Calculated results with some random noise added

Formula & Space group & System & Method & Remark & Result \\
\hline
α-quartz SiO2 & - & nearest-neighbor pair of carbon substituting for oxygen and substitutional aluminum on the silicon sublattice & approximate HSE06 & Al_Si–C_O(0) has rearranged away from the named sites; Al_Si–C_O(-1) is lower with its parts further apart & transition level above valence band (0/-1) 3.99 eV \\
monoclinic HfO2 & - & C substituting for O next to Ta replacing a Hf atom & approximate HSE06 & C_O–Ta_Hf(+7) may not be converged; the host may rearrange around C_O(+6); C_O(+6) may not be converged & stabilization energy of the pair in C_O(+6) + Ta_Hf(+1) → C_O–Ta_Hf(+7) -2 eV \\
monoclinic ZrO2 & - & substitutional N on the O site with the Y_Zr substitutional defect as its nearest neighbour & approximate HSE06 & - & pair binding energy for a Fermi level at the conduction band's bottom -0.59 eV \\
diamond cubic Si & Fd-3m & Sn_Si-Fe_i complex & approximate HSE06 & - & neutral binding energy -0.19 eV \\
Al2O3 & - & Cl substituting O and migrating via a O vacancy in charge state +1, θ-phase & approximate r2SCAN & At the highest saddle the closed shell isn't the lowest electronic state & long-range migration barrier (along [0 1 0]) 4.36 eV \\
4H-silicon carbide & - & interstitial vanadium diffusion, charge state +2, unpaired electrons: 3 & approximate r2SCAN & - & migration barrier within the (0 0 1) plane 3.34 eV \\
Hf0.5Zr0.5O2 in hafnia's polar orthorhombic form, with Hf and Zr in alternate (001) planes & - & complex of the Ga_Hf substitutional defect and the W_Hf substitutional defect at nearest-neighbour separation & approximate HSE06 & some electrons of Ga_Hf–W_Hf(-4) may be the host's own; some electrons of Ga_Hf–W_Hf(-7) may be the host's own; Ga_Hf–W_Hf(-7) may not be converged; the host may rearrange around Ga_Hf–W_Hf(-7); a level of Ga_Hf–W_Hf may be missing & thermodynamic charge transition level (-4/-7) from the valence band 4.6 eV \\